At the ML-r²SCAN with HSE06's shift level, amorphous silicon lithium oxide (Li/(Si+Li) = 0.25) (remark: a learned potential made the glass; this method failed a lab check) shows a n (λ = 633 nm) of 1.499.

According to ML-r²SCAN+U and HSE06, Na2FeTeO4 [Pmn21, orthorhombic] has a maximum k_t² of 13.81 %.